Estimates, from a fitted model

ML-estimated melting point [K]:
HoCsF₄: 1200
CrRbSe₂ (space group R3m): 1300
FeNa₂MgP₂O₈: 1200
BiTeF₉: 470
GaKS₂ (space group I4̄2d): 1200